Estimates, from a fitted model

ML-estimated band gap [electronvolts]:
BaLaSi4N7 is 4.6
Tl₂GeB₂S₂O₄ is 3.2
SnBr₁.₉₂Cl₀.₀₈ is 3.3
Sr₃PBS₇ is 3.1
KNa₁.₈Rb₀.₂BO₃ is 4.8
NaGaSe₂ is 2.9
Cd₀.₉₄Be₀.₀₆Te is 1.6
Pr2MoW4O14 is 1.4
CeZn2Ag2As2S10 is 1.9
Ca₄AgTe₀.₇₅InS₅.₂₅ is 2.4
Rb₄NaLaCl₈ is 6.7
Si3N3.9O0.1 is 5.4
IO₂.₉₈S₀.₀₂ (Pm-3m, No. 221) is 3.0
Sr₂GaNbO₅.₉S₀.₁ is 3.6
Ba2AlBiTe5 is 1.1
AlSnBS₃.₇O₀.₃ is 2.6
Li₀.₇K₀.₃Ag₃Ir₂O₆ is 0.75
Li₀.₂₈Zn₀.₇₂Ge₁.₂Ga₀.₈N₃ (P6₃mc, No. 186) is 3.2
LiSrP is 2.1
ordered In₁.₅Ga₀.₅O₃ is 3.2
KSbS2O7 is 4.6
Dy₂O₂.₄₆S₀.₅₄ is 4.4
SbAl₀.₀₅In₀.₉₅ is 0.31
La₀.₅Pr₀.₅WN₃ is 1.3